Ni3MgBa (I4mm) | ML-DFT (r2SCAN) | phonon contribution to the Helmholtz free energy (T = 50 K) 28.8 meV atom⁻¹
GeTa2O6 (Cc) | ML-DFT (r2SCAN) | phonon contribution to the Helmholtz free energy (T = 50 K) 66.3 meV atom⁻¹
CaBe3O4 (P-43m) | ML-DFT (r2SCAN) | phonon contribution to the Helmholtz free energy (T = 50 K) 97.6 meV atom⁻¹
GaSnO2 (R-3m) | ML-DFT (r2SCAN) | phonon contribution to the Helmholtz free energy (T = 50 K) 55.2 meV atom⁻¹
AcSeO4F (C2/c) | ML-r2SCAN+U | phonon contribution to the Helmholtz free energy (T = 50 K) 63.5 meV atom⁻¹
La4N2Te2S (C2/m) | ML-DFT (r2SCAN) | phonon contribution to the Helmholtz free energy (T = 50 K) 33.6 meV atom⁻¹
NiYB3O7 (C2) | ML-r2SCAN+U | phonon contribution to the Helmholtz free energy (T = 50 K) 107.4 meV atom⁻¹
SnICl (P1) | ML-r2SCAN+rVV10 | phonon contribution to the Helmholtz free energy (T = 50 K) 15.7 meV atom⁻¹
Bi2Ti2O5S2 (Pnnm) | ML-DFT (r2SCAN) | phonon contribution to the Helmholtz free energy (T = 50 K) 54.3 meV atom⁻¹
Ni3CaO4 (Pmmm) | ML-DFT (r2SCAN) | phonon contribution to the Helmholtz free energy (T = 50 K) 62.0 meV atom⁻¹
AlIn2O4 (C2/m) | ML-DFT (r2SCAN) | phonon contribution to the Helmholtz free energy (T = 50 K) 67.3 meV atom⁻¹
Ga4Cd3Be6Mg3Se22 (I-42m) | ML-r2SCAN+rVV10 | phonon contribution to the Helmholtz free energy (T = 50 K) 36.7 meV atom⁻¹
LaFrO2 (Cmmm) | ML-DFT (r2SCAN) | phonon contribution to the Helmholtz free energy (T = 50 K) 34.6 meV atom⁻¹
VPt (P6_3/mmc) | ML-DFT (r2SCAN) | phonon contribution to the Helmholtz free energy (T = 50 K) 31.0 meV atom⁻¹
LiFeAs2O7 (C2) | ML-r2SCAN+U | phonon contribution to the Helmholtz free energy (T = 50 K) 74.7 meV atom⁻¹
GaAs3O9 (Cc) | ML-DFT (r2SCAN) | phonon contribution to the Helmholtz free energy (T = 50 K) 78.7 meV atom⁻¹